# Approximate values from a learned model for known or invented materials (not simulated directly)

When a Ca monovacancy in CaAg₂SiSe₂S₂ (space group C2) (at the allowed chemical potentials that minimize its formation energy) is calculated with ML-r2SCAN with HSE06 band edges (remark: further charges may be stable), the formation energy ΔEf with the Fermi level at the center of the bandgap is -0.71 eV.
We ran an ML model of the study of a defect (r2SCAN, against HSE06's band edges) on Cr on Ge's site in SrCu2SnGeTe4 (space group Cm) (remark: further charges may be stable) and found that its mid-gap defect formation energy in the most favourable chemical-potential limit is 0.83 eV.